A fitted model's guesses for known or invented materials (not simulated directly).

ML-r²SCAN gives Ni2IrB (R3m) a spin polarisation at Fermi level of -34 %.
ML-r²SCAN predicts that Na4RuN3 (Cc) has a volume of 15.9 Å³/atom.
ML-r2SCAN shifted to the HSE06 gap predicts that LaBe2PH2C3N7 (I-42m) has a birefringence at long wavelengths of 0.182.
ML-r²SCAN predicts that YZrAlInPt4 (P4/mmm) has a permittivity at 633 nm (ε1) of -1.5.